Values estimated by a neural network

At the ML-r²SCAN+rVV10 level, R-3m Bi(0001) grown on Pm-3m PrCd(100) (remark: this method failed a lab check) shows a work of separation per unit area of 1.9 J m⁻².

According to ML-r²SCAN+rVV10, R-3m TlErS2(0001) on R-3m NaYSe2(0001) (remark: this method failed a lab check) has a work of separation per unit area of 0.6 J m⁻².

At the ML-r²SCAN+rVV10 level, P2$_1$/m Bi$_2$In$_4$S$_9$(001) grown on Amm2 BaTiO$_3$(010) (remark: this method failed a lab check) shows a work of separation per unit area of 1.0 J m⁻².

According to ML-r²SCAN+rVV10, P42/mnm RuO2(110) on P42/mnm NiF2(110) (remark: this method failed a lab check) has a work of separation per unit area of 1.6 J m⁻².

According to ML-r²SCAN+rVV10, I4$_1$/a BaWO$_4$(001) grown on I-42d CdGeAs$_2$(101), fit 2 (remark: this method failed a lab check) has a work of separation per unit area of 0.4 J m⁻².

At the ML-r²SCAN+rVV10 level, P6$_3$/mmc PtSn(10-10) grown on Pnma NiSi(111) (remark: this method failed a lab check) shows a work of separation per unit area of 2.4 J m⁻².

According to ML-r²SCAN+rVV10, I4/mmm Cs$_2$HgO$_2$(001) grown on Pnma SrCaSi(001) (remark: this method failed a lab check) has a work of separation per unit area of 0.6 J m⁻².

At the ML-r²SCAN+rVV10 level, Pnma GeSe(001) on R-3m RbTmS2(0001) (remark: this method failed a lab check) shows a work of separation per unit area of 0.2 J m⁻².

At the ML-r²SCAN+rVV10 level, I41/amd Sn(101) on P-6m2 MoP(10-10) (remark: this method failed a lab check) shows a work of separation per unit area of 1.4 J m⁻².

At the ML-r²SCAN+rVV10 level, I4$_1$/amd Sn(110) grown on R-3m Sr$_3$P$_2$O$_8$(0001) (remark: this method failed a lab check) shows a work of separation per unit area of 0.4 J m⁻².

According to ML-r²SCAN+rVV10, Fm-3m ZrN(100) on Pbca ZnSb(010) (remark: this method failed a lab check) has a work of separation per unit area of 1.1 J m⁻².

According to ML-r²SCAN+rVV10, Fm-3m PbSe(100) grown on Cmcm InBr(010) (remark: this method failed a lab check) has a work of separation per unit area of 0.4 J m⁻².

According to ML-r²SCAN+rVV10, Cmce Ga(100) grown on P4/nmm AcOCl(001) (remark: this method failed a lab check) has a work of separation per unit area of 0.3 J m⁻².

At the ML-r²SCAN+rVV10 level, Fm-3m PtIn$_2$(111) grown on P6$_3$mc CdSe(10-10) (remark: this method failed a lab check) shows a work of separation per unit area of 0.8 J m⁻².

At the ML-r²SCAN+rVV10 level, Fm-3m KF(100) grown on P6$_3$/mmc WSe$_2$(0001) (remark: this method failed a lab check) shows a work of separation per unit area of 0.2 J m⁻².

According to ML-r²SCAN+rVV10, P-3m1 MgI$_2$(0001) grown on Fmmm Cs$_2$P$_3$(111) (remark: this method failed a lab check) has a work of separation per unit area of 0.2 J m⁻².

At the ML-r²SCAN+rVV10 level, Pmc2$_1$ AlGaN$_2$(010) [wurtzite (10-10)] grown on P6/mmm TaB$_2$(0001) (remark: this method failed a lab check) shows a work of separation per unit area of 3.7 J m⁻².

At the ML-r²SCAN+rVV10 level, P6$_3$/mmc Er(10-11) grown on Pnma YAlO$_3$(110) (remark: this method failed a lab check) shows a work of separation per unit area of 2.3 J m⁻².

According to ML-r²SCAN+rVV10, Pm-3m Ba3SnO(111) on Pnma YF3(010) (remark: this method failed a lab check) has a work of separation per unit area of 0.8 J m⁻².

According to ML-r²SCAN+rVV10, P6$_3$mc Al$_4$SiC$_4$(10-10) grown on P6/mmm LaGa$_2$(10-11) (remark: this method failed a lab check) has a work of separation per unit area of 2.2 J m⁻².

At the ML-r²SCAN+rVV10 level, Pm-3m Ti$_3$AlN(100) grown on Pnma YF$_3$(010) (remark: this method failed a lab check) shows a work of separation per unit area of 0.8 J m⁻².

According to ML-r²SCAN+rVV10, F-43m ZnS(110) grown on P-4m2 InGaP$_2$(100) [zincblende (110)], fit 4 (remark: this method failed a lab check) has a work of separation per unit area of 1.3 J m⁻².

According to ML-r²SCAN+rVV10, Pnma PtSi(101) grown on P-42$_1$m BaSe$_3$(100) (remark: this method failed a lab check) has a work of separation per unit area of 1.3 J m⁻².

According to ML-r²SCAN+rVV10, Fm-3m Ag(111) grown on Pmmn Cu$_3$Sn(100) (remark: this method failed a lab check) has a work of separation per unit area of 2.1 J m⁻².